Approximate values: calculated results with some random noise added.

Applied to a Σ9(221) boundary in iridium with its spacious atomic site left vacant, approximate r2SCAN (Ansatz, on a learned potential's structure, mesh ang: 24) gives the energy of segregation per defect as -1.13 eV.
Question: For interstitial Be diffusion in anatase titanium(IV) oxide (q=+2), what is the 3D migration barrier in approximate HSE06? Answer: about 1.55 eV.
The (3-/4-) transition level below the conduction band for Si vacancy in Si2N2O (Cmc21) (remark: v_Si(-3) may not be converged; v_Si(-4) may not be converged; v_Si can rearrange into a lower defect), according to approximate HSE06, is about 2.55 eV.
The approximate HSE06 functional places the E_b (positive means attraction) for neutral defects for the Ge-S pair (Ge_Si–S_Si) in elemental silicon (Si) at about -0.1 eV.
The approximate HSE06 + spin-orbit coupling functional places the bulk-to-site segregation energy for substitutional Sb on Si site 1 of plane 2, with 4 Si nearest neighbors, in sample 2 of an amorphous Y0.33Si0.67 contact to Si at about -0.9 eV.
In this work, the solute partitioning energy from germanium into Si0.5Ge0.5 for substitutional Sb on Ge or Si sites at the Si0.5Ge0.5/Ge(001) interface (sheet concentration of 1.55×10¹⁴ atoms/cm²) (remark: the alloy is an ordered stand-in) at the approximate HSE06 level is -0.24 eV.
